| Compound | Symmetry | System | Theory | Result |
|---|---|---|---|---|
| CaSn2Ge2S5 | P21 | - | ML-r²SCAN+rVV10 | average lattice thermal conductivity κL at room temperature without isotope scattering (Boltzmann transport equation, r2SCAN) 1.17 W/mK |
| C11H24N2O4 | P1 | at 300 K | ML-r²SCAN | monoisotopic lattice thermal conductivity 1.55 W/mK |
| orthorhombic AgInSiTe₄ | P222 | - | ML-r²SCAN | average lattice thermal conductivity κL at room temperature without isotope scattering (Boltzmann transport equation, r2SCAN) 1.50 W/mK |
| monoclinic Rb₂PuSe₃ | C2/m | at a temperature of 300 K | ML-r²SCAN+rVV10 | monoisotopic lattice thermal conductivity 1.34 W/mK |